Q: What does ML-r2SCAN+rVV10 give for the Pt(111)–MoO<sub>2</sub>(−101) (tugarinovite type) interface (remark: this method failed a lab check)?
A: The Young–Dupré contact angle is 114 °.

Q: What does ML-r2SCAN+rVV10 give for Tl(0001) on Sr-ended SrHfO3(010) (orthorhombic perovskite structure) (remark: this method failed a lab check)?
A: The Young–Dupré contact angle is 76 °.

Task: estimate the ML-r2SCAN+rVV10 result for the NiAl(110)–Ti-terminated Ti<sub>2</sub>AlC(0001) (211 MAX type) interface (remark: this method failed a lab check).
Answer: Young–Dupré contact angle 0 °

Task: estimate the ML-r2SCAN+rVV10 result for Pb(001) on Al-ended AlB2(0001) (aluminium diboride structure) (remark: this method failed a lab check).
Answer: Young–Dupré contact angle 2 °

Q: What does ML-r2SCAN+rVV10 give for the Na(110)–RuB<sub>2</sub>(210) (ruthenium diboride type) interface (remark: this method failed a lab check)?
A: The Young–Dupré contact angle is 0 °.

Q: What does ML-r2SCAN+rVV10 give for the Bi(0001)–Pt<sub>2</sub>Si(112) (ThH2 type) interface (remark: this method failed a lab check)?
A: The Young–Dupré contact angle is 0 °.

Q: What does ML-r2SCAN+rVV10 give for RuAl(110) on PtSi(011) (MnP structure) (remark: this method failed a lab check)?
A: The Young–Dupré contact angle is 79 °.

Q: What does ML-r2SCAN+rVV10 give for the Al(111)–Y<sub>2</sub>SiO<sub>5</sub>(001) (X2 oxyorthosilicate type) interface (remark: this method failed a lab check)?
A: The Young–Dupré contact angle is 89 °.

Task: estimate the ML-r2SCAN+rVV10 result for Ag(111) on PdSi(111) (MnP structure) (remark: this method failed a lab check).
Answer: Young–Dupré contact angle 42 °

Task: estimate the ML-r2SCAN+rVV10 result for the Sb(0001)–ZnO(11−20) (wurtzite type) interface (remark: this method failed a lab check).
Answer: Young–Dupré contact angle 35 °

Q: What does ML-r2SCAN+rVV10 give for Sb(0001) on Ti-ended Ti2AlN(0001) (211 MAX structure) (remark: this method failed a lab check)?
A: The Young–Dupré contact angle is 1 °.

Task: estimate the ML-r2SCAN+rVV10 result for the Rh(111)–N-terminated TaN(0001) (tungsten carbide structure) interface (remark: this method failed a lab check).
Answer: Young–Dupré contact angle 74 °

Q: What does ML-r2SCAN+rVV10 give for W(110) on MoB2(10−14) (rhombohedral MoB2 structure) (remark: this method failed a lab check)?
A: The Young–Dupré contact angle is 77 °.

Task: estimate the ML-r2SCAN+rVV10 result for the Mg(0001)–LiNbO<sub>3</sub>(11−20) (lithium niobate type) interface (remark: this method failed a lab check).
Answer: Young–Dupré contact angle 40 °

Task: estimate the ML-r2SCAN+rVV10 result for the Pb(001)–Ta<sub>2</sub>B(101) (CuAl2 type) interface (remark: this method failed a lab check).
Answer: Young–Dupré contact angle 0 °

Q: What does ML-r2SCAN+rVV10 give for the Ir(111)–NbC(001) (rock salt type) interface (remark: this method failed a lab check)?
A: The Young–Dupré contact angle is 78 °.

Q: What does ML-r2SCAN+rVV10 give for the Al(001)–KMgF<sub>3</sub>(110) (cubic perovskite type) interface (remark: this method failed a lab check)?
A: The Young–Dupré contact angle is 125 °.

Task: estimate the ML-r2SCAN+rVV10 result for the Nb(110)–Ta-terminated TaN(10−12) (tungsten carbide structure) interface (remark: this method failed a lab check).
Answer: Young–Dupré contact angle 52 °

Q: What does ML-r2SCAN+rVV10 give for the Zr(0001)–CaMoO<sub>4</sub>(001) (scheelite type) interface (remark: this method failed a lab check)?
A: The Young–Dupré contact angle is 69 °.

Q: What does ML-r2SCAN+rVV10 give for the Ga(010)–ZrSi<sub>2</sub>(001) (C49 type) interface (remark: this method failed a lab check)?
A: The Young–Dupré contact angle is 59 °.

Q: What does ML-r2SCAN+rVV10 give for the CuPd(110)–VSi<sub>2</sub>(11−21) (C40 type) interface (remark: this method failed a lab check)?
A: The Young–Dupré contact angle is 32 °.

Q: What does ML-r2SCAN+rVV10 give for the Ca(111)–Ca-terminated CaSnO<sub>3</sub>(010) (orthorhombic perovskite type) interface (remark: this method failed a lab check)?
A: The Young–Dupré contact angle is 6 °.

Q: What does ML-r2SCAN+rVV10 give for the CuPd(110)–Al<sub>2</sub>SiO<sub>5</sub>(101) (andalusite type) interface (remark: this method failed a lab check)?
A: The Young–Dupré contact angle is 124 °.

Task: estimate the ML-r2SCAN+rVV10 result for the Pd(111)–TaSi<sub>2</sub>(0001) (C40 type) interface (remark: this method failed a lab check).
Answer: Young–Dupré contact angle 0 °